Machine-learning estimates, not calculations

| formula | functional | remark | work of separation (WoS) [J m-2] |
|---|---|---|---|
| P63/mmc MoS2(0001) on Pnma BaBr2(001) | surrogate r²SCAN+rVV10 | - | 0.27 |
| dimolybdenum boride (001) (I4/mcm) on a ditungsten boride (101) (I4/mcm) substrate | surrogate r²SCAN+rVV10 | - | 6.08 |
| Im-3m Mo(110) on Pnma PbBi2S4(001) | surrogate r²SCAN+rVV10 | this method failed a lab check: work of separation | 2.53 |
| R-3m Bi(0001) on P63mc AlN(0001)A | surrogate r²SCAN+rVV10 | this method failed a lab check: work of separation | 1.17 |
| titanium nitride (100) (Fm-3m) on a platinum digermanide (101) (Pnnm) substrate | surrogate r²SCAN+rVV10 | - | 1.4 |
| niobium arsenide (001) (I41md) on a diiron boride (101) (I4/mcm) substrate | surrogate r²SCAN+rVV10 | - | 4.67 |
| platinum manganese (001) (P4/mmm) on a strontium peroxide (001) (I4/mmm) substrate | surrogate r²SCAN+rVV10 | this method failed a lab check: work of separation | 3.61 |
| Pm-3n Nb3Te(100) on Pnma Ru4Si3(001) | surrogate r²SCAN+rVV10 | - | 4.32 |
| NbAu2(10-10) (P6/mmm) on a niobium-germanium(111) (Pm-3n) substrate | surrogate r²SCAN+rVV10 | - | 4.56 |
| thorium monotelluride (110) (Pm-3m) on a boron subarsenide (10-11) (R-3m) substrate | surrogate r²SCAN+rVV10 | this method failed a lab check: work of separation | 2.69 |
| Cr5B3(112) (I4/mcm) on an iron(110) (Im-3m) substrate | surrogate r²SCAN+rVV10 | - | 5.26 |
| P6/mmm YSi2(11-20) on Im-3m Na(110) | surrogate r²SCAN+rVV10 | - | 0.9 |